Source of all values: a machine-learned model estimating the named method's output, not calculations or measurements. Some random noise has been added.

Note on Au(111) on SnO2(101) with 1.2e15 silicon atoms per square centimetre where the two meet (remark: this method failed a lab check: a work of adhesion's change between two substrates): relaxed interfacial work of separation with surrogate r2SCAN+rVV10 is 2.4 J/m2.
Next is Rh(111) deposited over chlorine at 4.2 atoms per nm² on Pt-terminated PtCoO2(0001) (remark: this method has passed no lab check, and failed one on pairs that react), where surrogate r2SCAN+rVV10 puts the relaxed separation work (lower of the values for leaving the impurity on the film or on the substrate) at 2.1 J/m2.
The surrogate HSE06 hybrid DFT prediction for the binding energy E$_b$ (isolated defects minus complex) for neutral pair from neutral constituents of the C$_{\mathrm{i}}$–Ru$_{\mathrm{i}}$ pair in bromellite (beryllium oxide) is about 4.5 eV.
[surrogate HSE06 hybrid DFT] The E_bind (neutral pair from neutral constituents, positive means attraction) for a S–Pd defect pair (Sᵢ–Pdᵢ) in CuAu-I ordered In₀.₅Ga₀.₅As (No. 115, atomically ordered alloy) is 0.4 eV.
The surrogate r2SCAN+rVV10 number for the work of separation after relaxation of Ni(111) deposited over an amount of aluminum equivalent to 1/3 ML on SnO2(110) (remark: this method failed a lab check: a work of adhesion's change between two substrates) is about 2.53 J/m2.
We consider a pair made of substitutional vanadium and substitutional hydrogen in α-Ge, for which the surrogate HSE06 hybrid DFT E$_{bind}$ for neutral pair from neutral constituents (energy cost of separating the pair) is 1.7 eV.
Our surrogate HSE06 hybrid DFT estimate of the total complex binding energy (summed formation energies of the neutral constituents minus that of the neutral cluster) for a vacancy whose nearest neighbours include two Ga and two Sn in Si is 4.7 eV.
Within surrogate HSE06 hybrid DFT, the association energy (neutral defects, > 0 is attractive) for Sn on Ge's site next to interstitial O in diamond-cubic Ge (Fd-3m) comes to 0.3 eV.
Our surrogate HSE06 hybrid DFT estimate of the binding energy (positive if they attract) (between neutral defects) for a defect pair of a substitutional Ni impurity at the Al site and a Na interstitial defect in rhombohedral LAO (R-3c) is 0.86 eV.
The table lists the surrogate r2SCAN meta-GGA relaxed separation energy per unit area for the NiAl(110)/TiB(101) boundary decorated with 1.0e15 carbon atoms per square centimetre (remark: not checked against measurements) as 1.94 J/m2.
Based on surrogate HSE06 hybrid DFT, the pairing energy (positive = bound) for neutral pair from neutral constituents for Mo_i-Ti_Si in diamond cubic Si (No. 227) is estimated at about 1.3 eV.
Estimated relaxed separation work (lower of the values for leaving the impurity on the film or on the substrate) for a film of Mo(110) on W2C(111) with oxygen at a coverage of 0.43 ML at the interface (remark: not checked against measurements) (surrogate r2SCAN meta-GGA): about 2.50 J/m2.
The short answer is that the surrogate HSE06 hybrid DFT E_bind for neutral defects (positive = bound) for Re on Si's site next to interstitial Mn in diamond cubic Si (Fd-3m) is 1.9 eV.
